Wherever a method is named below, the value is a machine-learned estimate of what it would give, not a calculation or measurement. Some random noise has been added.

At the ML-predicted r2SCAN meta-GGA level, the segregation energy per dopant atom for substitutional Bi where Au5Sn meets SiGe (110) (remark: an idealized interface) is -1.3 eV.
Going by ML-predicted r2SCAN meta-GGA, the interfacial segregation energy (energy at the preferred interface site, taking the semiconductor interior as zero) for B at an interstitial site at the interface between Nb3Pt and Si (110) (remark: an idealized interface) should be -4.2 eV.
For an interstitial Mn atom at the buried interface of TiSi2-covered Ge (001) (remark: an idealized interface), the segregation energy per atom (most stable interface position minus a position inside the semiconductor) at the ML-predicted r2SCAN meta-GGA level of theory is -2.9 eV.
Based on ML-predicted r2SCAN meta-GGA, the dopant segregation energy (positive if the dopant prefers the semiconductor interior to every interface site) for S substituting for Si at the interface that SiGe (001) forms with Sr5Si3 (remark: an idealized interface) is estimated at -4.3 eV.
Within ML-predicted r2SCAN meta-GGA, the bulk-to-interface segregation energy for the CoSi2/SiGe (110) interface with interstitial Al (remark: an idealized interface) comes to -2.5 eV.
